Rough figures, taken from calculations and perturbed at random.

Next is Sn substituting for Ge or Si at the interface between Si0.5Ge0.5 and the Ge(001) substrate (sheet concentration of 1.55×10¹⁴ atoms/cm²) (remark: the alloy is an ordered stand-in), where approximate HSE06 puts the interface segregation energy E_seg with respect to bulk Ge at -0.06 eV.
Next is the boron impurity occupying silicon site 1 in plane 1, surrounded by 4 Si, at an amorphous Ni0.50Si0.50 contact on silicon (sample 3), where approximate r²SCAN (Ansatz, unrelaxed, k points: 3) puts the n-SBH change at about 0.2 eV.
For a Σ27(115) grain boundary in Rh with S for its roomy atom, the segregation energy normalised per defect at the approximate r2SCAN level of theory is about -1.03 eV.
Question: For C replacing Al adjacent to the H interstitial (C_Al–H_i) in α-Al2O3 (R-3c, No. 167), what is the binding energy of the complex for neutral pair from neutral constituents (energy released on pairing) in approximate HSE06? Answer: 5.20 eV.
For a system consisting of a film of crystalline TaAlC2 on a-Al2O3 (remark: a learned potential made the glass), the approximate r2SCAN unrelaxed work of separation is about 1.8 J/m2.
With exchange and correlation described by approximate PBE0, the ε(0/-) − Ev for Li on Al's site next to S on N's site in wurtzite AlN (P63mc) is 1.8 eV.
The value we adopt for the approximate r²SCAN (Ansatz, unrelaxed) n-SBH change of the selenium impurity occupying silicon site 1 in plane 2, surrounded by 4 Si, at an amorphous Ti0.50Si0.50 contact on silicon (sample 1) is about -0.15 eV.
In the approximate HSE06 description of Pd diffusing interstitially in diamond-cubic Ge (Fd-3m, No. 227, q = 0), the three-dimensional migration energy is about 0.03 eV.
For monolayer In2Se3-tet stacked on monolayer MgPSe3 (remark: this method failed a lab check: barrier for holes), we find the approximate r²SCAN+rVV10 with HSE06 band edges ΔEv (MgPSe3 relative to In2Se3-tet) to be about -1.45 eV.
When N replacing O adjacent to a Mg-site vacancy (NO–VMg) in MgO (Fm-3m, No. 225) (remark: N_O–v_Mg(+5) may not be converged; N_O–v_Mg can rearrange into a lower defect) is treated with approximate HSE06, the metastable ε(5+/4+) − Ev is 0.77 eV.
With the approximate r2SCAN functional, the three-dimensional migration energy for migration of the Ge_Si–V_Si pair in diamond-cubic Si (Fd-3m, No. 227, q = 0) works out to about 0.74 eV.
The approximate r2SCAN prediction for the max. ETS over solute jumps of migration of the Si_Ge–V_Ge pair in rutile GeO2 (P4_2/mnm, No. 136, q = -4) is about 2.25 eV.
